Calculated results with some random noise added

According to approximate HSE06, the (Mg_{Hf}–Zr_{Hf}) defect complex in HfO2 (Pca21) has an E_b for E_F = E_v + E_g/2 (positive means attraction) of -0.01 eV.